Rough figures, taken from calculations and perturbed at random.

Q: What is the approximate HSE06 hybrid DFT binding energy Eb for (Sr_Hf–Ta_Hf)^{••} formed from Sr_Hf^{•} + Ta_Hf^{•} (isolated defects minus complex) for the Ta_Hf-Sr_Hf complex in HfO2 (Pca21, No. 29) (remark: the host may rearrange around Sr_Hf–Ta_Hf(+2); the host may rearrange around Sr_Hf(+1))? A: about 0.00 eV.
For a system consisting of the N_B-Mg_B complex in hexagonal BN, the approximate HSE06 hybrid DFT binding energy Eb for Fermi energy at mid-gap (isolated defects minus complex) is about 1.47 eV.
In approximate HSE06 hybrid DFT, the binding energy Eb for (Al_Si–B_Si)′′ formed from Al_Si′ + B_Si′ (isolated defects minus complex) associated with Al on Si's site next to B on Si's site in HfSiO4 (I41/amd) (remark: Al_Si–B_Si can rearrange into a lower defect) is about -0.27 eV.
The approximate HSE06 hybrid DFT binding energy Eb for (Si_Hf–Va_Hf)^{×} formed from Si_Hf^{×} + Va_Hf^{×} (isolated defects minus complex) for the Va_Hf-Si_Hf complex in HfO2 (Pca21, No. 29) (remark: the host may rearrange around Si_Hf–v_Hf(0); v_Hf(0) can rearrange into a lower defect; the host may rearrange around v_Hf(0); v_Hf can rearrange into a lower defect) is about 1.31 eV.
For Cl on S's site next to O on S's site in 2H-WS2 (P63/mmc), the binding energy Eb for (Cl_S–O_S)^{•} formed from Cl_S^{•} + O_S^{×} (isolated defects minus complex) at the approximate HSE06 hybrid DFT level of theory is 0.30 eV.
Density functional theory with approximate PBE0 puts the binding energy Eb for (Ca_Ga–Li_Ga)′ formed from Ca_Ga′ + Li_Ga^{×} (isolated defects minus complex) for the Li_Ga-Ca_Ga complex in beta-Ga2O3 (C2/m, No. 12) at about 1.48 eV.
Approximate PBE0 predicts the binding energy Eb for (Hf_Ga–Zr_Ga)^{••} formed from Hf_Ga^{•} + Zr_Ga^{•} (isolated defects minus complex) for Hf on Ga's site next to Zr on Ga's site in beta-Ga2O3 (C2/m) to be about -0.02 eV.
Turning to the Ga_i-Ca_Ga complex in beta-Ga2O3 (C2/m, No. 12), the approximate PBE0 binding energy Eb for (Ca_Ga–Ga_i)^{••} formed from Ca_Ga′ + Ga_i^{•••} (isolated defects minus complex) amounts to about 1.61 eV.
Property: binding energy Eb for (F_O–Nb_Zr)^{×} formed from F_O^{•} + Nb_Zr′ (isolated defects minus complex); system: the Nb_Zr-F_O complex in monoclinic O2Zr (P21/c, No. 14); approximate PBE0 value: 0.28 eV.
This section concerns the Va_C-Al_C complex in diamond (C), whose binding energy Eb for (Al_C–Va_C)′′ formed from Al_C′ + Va_C′ (isolated defects minus complex) in approximate r2SCAN meta-GGA is about 5.71 eV.
